# A fitted model's guesses for real and hypothetical materials (not calculations)

ML-DD-RSH-CAM predicts that Co_{Ga} in As8 Ga7 In1 (F-43m, No. 216) (remark: further charges may be stable) has a charge-state transition level (+1/0) referenced to the VBM of 0.0 eV.
ML-r²SCAN predicts that amorphous In55Ta45 oxide (remark: a learned potential made the glass) has a low-frequency dielectric constant of 18.
ML-r2SCAN+rVV10 gives Ge1 O4 Sr2 (I-42d, No. 122) a ΔH_f of -2.8 eV/atom.
ML-r²SCAN gives Ba2 Bi1 In1 O6(110) (Fm-3m, No. 225) an IP of 6.1 eV.
ML-r2SCAN+rVV10 predicts that Va_{As}[0] in Al3 As1 P2 (Cmc21, No. 36) (As-rich limit) has a defect formation enthalpy ΔH_f of 4.6 eV.
ML-r2SCAN+rVV10 with HSE06 band edges gives the Mo (111)/1L PtTe2 contact (remark: this method failed a lab check) an n-type Schottky barrier of 1.1 eV.
ML-r2SCAN+rVV10 gives Ag1 P1 Yb1 (P63mc, No. 186) a shear modulus of elasticity of 41 GPa.
ML-r2SCAN+rVV10 predicts that a neutral Sb vacancy in LiAgSb2S4 (R3m) (Sb-rich) has a defect formation enthalpy ΔH_f of 1.6 eV.
ML-r²SCAN gives Al2 La1 Mn4 Pd6 Zn2 (Pmmm, No. 47) a shear modulus of elasticity of 46 GPa.
ML-r2SCAN+rVV10 predicts that a film of SrMg2As2 (10-11) on CuInS2 (110) (remark: this method failed a lab check) has a work of separation W_sep of 0.7 J/m2.
ML-r2SCAN+rVV10 gives Be2 Mg2 O2 S1 Se1 (Cmc21, No. 36) (remark: without LO-TO splitting) a highest-frequency Γ mode without LO–TO splitting of 807 1/cm.
ML-r²SCAN predicts that amorphous S16Se47Si37 (remark: a learned potential made the glass) has a low-frequency dielectric constant of 5.8.